Task: estimate the ML-RPBE result for In2Ni2IrRhPb3(100) [P-43m, #215].
Answer: H adsorption energy (RPBE) -0.28 eV

Task: estimate the ML-RPBE result for PdAu9Ta12C10(30-1) [Pm, #6].
Answer: OH adsorption energy (RPBE) -1.05 eV